Approximate values from a learned model for known or invented materials (not calculations).

[ML-r²SCAN+rVV10] rhombohedral CsRbGa₂Cl₈ (space group R3̄): E_CB2 − E_CB1 = 0.77 eV
[ML-DFT-r2SCAN] tetragonal SrAgSeF (space group P4/nmm): E_CB2 − E_CB1 = 1.81 eV
[ML-r²SCAN+rVV10] Cs2Ce2SnS6 (space group C2/m): E_CB2 − E_CB1 = 0.06 eV
[ML-DFT-r2SCAN] tetragonal Sr₃Si₂O₇ (space group I4/mmm): E_CB2 − E_CB1 = 0.62 eV